Machine-learning estimates (not simulated directly)

Formula; Space group; Theory; Ratio of bulk to shear moduli (K/G)
Ga3Zn4Ba2As; P-4m2, no. 115; ML-DFT (r2SCAN); 1.93
Ca2FeGaO6; P21/c; ML-r2SCAN+U; 1.90
Mg9K6As5S10; P-3, no. 147; ML-r2SCAN+rVV10; 1.76
Al3ZnIr2Cu3; P-62m, no. 189; ML-DFT (r2SCAN); 2.68